Crystal  Symmetry  Case  Functional  Remark  Result
RbCd₂InBr₆  P1, triclinic  -  ML-r²SCAN+rVV10  -  mh 2.1 m_0
ZrS₂  P-3m1, trigonal  point defect Hᵢ  ML-hybrid DFT (HSE06)  further charges may be stable  (+/0) level relative to the valence band maximum 1.7 eV